strontium aluminum selenide Sr2Al2Se5 (space group No. 15)
functional: ML-r2SCAN meta-GGA
heat of formation: -1.63 eV/atom

Nb6C5N (space group C2/m)
functional: ML-r2SCAN meta-GGA
heat of formation: -0.76 eV/atom

cobalt gallium nitride CoGa7N8 (space group No. 156)
functional: ML-HSE06 hybrid DFT
heat of formation: -0.43 eV/atom

La3BiO6 (space group C2/m)
functional: ML-r2SCAN meta-GGA
heat of formation: -3.05 eV/atom

rubidium zinc antimonide RbZnSb (space group No. 62)
functional: ML-r2SCAN meta-GGA
heat of formation: -0.45 eV/atom

W-Hf-Bi compound W23Hf3Bi3 (space group No. 107)
functional: ML-r2SCAN+rVV10
heat of formation: 0.02 eV/atom

C7H6PbN4O2 (space group No. 14)
functional: ML-r2SCAN+rVV10
heat of formation: -0.16 eV/atom

KNa3CeZr3N8 (space group No. 1)
functional: ML-r2SCAN meta-GGA
heat of formation: -1.05 eV/atom